Estimates, from a fitted model

Columns: ML-estimated forbidden gap [eV]; ML-estimated melting point [kelvins]
RbMgBr3: 6.33 816
Ce0.4Lu1.6O3: 3.61 2523
CsRb2Cd3Br9: 3.93 731
Cu1.9Bi0.1O: 2.23 1354
Na0.25Li0.75Br: 7.14 807
As3Te2Se2: 0.92 677
Rb3Sm3Si2O10: 5.69 1760
Ni0.75Pb0.25Te0.6Se0.35S0.05: 0.24 1075
Sr2SbN3: 1.82 1505
Cs4CuIr2Cl12: 1.53 754
Rb0.2K0.8Br: 6.93 940
Ga0.2Sc1.8S3: 2.05 1704
Sr2CaB2O1.5S4.5: 3.81 1283
Pmn21 SmMg2TaN4: 2.72 2093
NaLi0.8C1.2N: 3.71 777
TlSbP2S6: 2.30 782